Surrogate-model predictions

Task: estimate the surrogate r²SCAN+rVV10 result for the Bi2Ru2O7(111) (Fd-3m)/MoGe2(001) (Pnma) interface.
Answer: interface separation energy 2.97 J m⁻²

Task: estimate the surrogate r²SCAN+rVV10 result for the Ti2GaC(0001) (P6_3/mmc)/Pd7Se4(110) (P2_12_12) interface.
Answer: interface separation energy 4.36 J m⁻²

Q: What does surrogate r²SCAN+rVV10 give for the MgO(100) (Fm-3m)/AgCoO2(10-10) (P6_3/mmc) interface?
A: The interface separation energy is 0.88 J m⁻².

Q: What does surrogate r²SCAN+rVV10 give for Ca(111) on TiSi2(010) (C49 structure) (remark: this method has passed no lab check, and failed one on pairs that react)?
A: The work of interfacial separation per unit area is 2.02 J m⁻².